Estimated by a model fitted to DFT

Formula & Symmetry & System & Functional & Remark & Result \\
\hline
α-Al2O3 & - & In_Al substitutional defect immediately neighbouring F substituting for O & estimated HSE06 & - & pair binding energy (F_O(-1) + In_Al(-2) → F_O–In_Al(-3)) 2.14 eV \\
4H-SiC & - & interstitial Fe atom as a nearest neighbour of Al occupying one Si site & ML-HSE06 & - & binding energy (positive if they attract) (Fermi level at mid-gap) 0.78 eV \\
m-HfO2 & - & Fe on Hf's site next to a vacancy of O & ML-estimated HSE06 & - & energy released by the reaction Fe_Hf(-2) + v_O(+2) → Fe_Hf–v_O(0) 1.95 eV \\
hexagonal La2O3 & P-3m1 & F occupying one O site and the Fe interstitial side by side & surrogate HSE06 & - & stabilization energy of the pair in F_O(-1) + Fe_i(-2) → F_O–Fe_i(-3) 0.6 eV \\
bixbyite Sc2O3 & - & complex of Ag occupying one Sc site and the Ca_Sc substitutional defect at nearest-neighbour separation & estimated HSE06 & shallow levels aren't counted & transition level below conduction band (0/-1) 4.64 eV \\
In2O3 & Ia-3 & Re migration by the interstitial mechanism, bixbyite, charge +3 & estimated r2SCAN & - & migration energy 1.96 eV \\
zinc-blende GaAs & F-43m & Hf on Ga's site next to Hf on Ga's site & surrogate HSE06 & - & binding energy of the +2 complex -0.25 eV \\
h-BN & P63/mmc & C_i defect directly beside Sr at a site normally held by B & ML-estimated HSE06 & - & pair binding energy at total charge -3 -0.04 eV \\
zinc-blende SiGe & - & P-on-Ge substitution as a nearest neighbour of Ba substituting for Ge, an ordered alloy & ML-estimated HSE06 & - & binding energy of the -1 complex 0.97 eV \\
BeO & P63mc & interstitial rhenium diffusion, wurtzite, charge +2 & ML-predicted r2SCAN & - & migration energy 2.17 eV \\
HfZrO4 & Pc & nearest-neighbour configuration of an extra Be atom between lattice sites and an interstitial H atom, an ordered alloy & ML-estimated HSE06 & - & energy gain upon Be_i(+2) + H_i(-1) → Be_i–H_i(+1) 0.85 eV \\
c-Si & - & Pd_Si-Co_i complex & ML-estimated HSE06 & - & reaction energy gain for Pd_Si(-1) + Co_i(0) → Pd_Si–Co_i(-1) 1.17 eV \\
alpha-quartz GeO2 & P3121 & complex of a K_Ge substitution and an extra, interstitial Fe atom & ML-estimated HSE06 & shallow levels aren't counted & transition level above valence band (+2/+1) 0.38 eV \\
cubic ZnS & - & 1NN complex of the F_i defect with one Ta atom in place of a host Zn atom & ML-estimated HSE06 & shallow levels aren't counted & transition level below conduction band (0/-1) 0.09 eV \\
β-Si3N4 & - & Ti on Si's site next to Zr on Si's site & ML-HSE06 & - & binding energy of the neutral pair 0.09 eV \\
monoclinic ZrO2 & - & Ta in place of one Zr atom beside C substituting for Zr & ML-estimated HSE06 & - & binding energy (positive if they attract) (C_Zr(-4) + Ta_Zr(0) → C_Zr–Ta_Zr(-4)) 0.71 eV \\